1. Sr0.5Pb0.5Zr0.5Sn0.5O3/SrHfO3 heterojunction, coherently strained to (001)-oriented La0.5Y0.5AlO3: an ML model of a dielectric-dependent hybrid+SOC (remark: this method failed a lab check) valence band lineup (first layer measured from the second layer) 1.15 eV
2. LaAlO3/NaSbO3 heterojunction, coherently strained to (001)-oriented SrTiO3: an ML model of a dielectric-dependent hybrid+SOC (remark: this method failed a lab check) valence band lineup (first layer measured from the second layer) 0.75 eV